Surrogate-model predictions

surrogate r2SCAN+rVV10 predicts that I41/amd YSi2(001) on Fd-3m ZrMo2(100) has a work of separation of 4.4 J/m².

surrogate r2SCAN+rVV10 gives trigonal La₂O₃(0001) on top of cubic OsSi(100) a work of separation of 1.9 J/m².

surrogate r2SCAN+rVV10 gives CsCl-type YbIn(110) on top of rhombohedral B₆As(101̄1) (remark: this method failed a lab check: work of separation) a work of separation of 2.5 J/m².

surrogate r2SCAN+rVV10 gives cubic C(111) on top of tetragonal Ba₂TiSi₂O₈(100) a work of separation of 1.5 J/m².